Machine-learning estimates, not calculations

Task: estimate the estimated r2SCAN+rVV10 result for the Nb₃Ge(111)/Re(0001) interface.
Answer: work of separation 4.2 J/m²